Estimates from a network trained on simulations for materials that may not exist (not first-principles results).

Ag2Co (I4/mmm, tetragonal) by ML-DFT (r2SCAN) → formation energy 0.19 eV/atom
Y(OH)2Br (P21/m) by ML-r²SCAN+rVV10 → formation energy -2.22 eV/atom
Sn2Hg2Ba (P1, triclinic) by ML-DFT (r2SCAN) → formation energy -0.43 eV/atom
PbPt6BiTi (P6/mmm, hexagonal) by ML-DFT (r2SCAN) → formation energy -0.42 eV/atom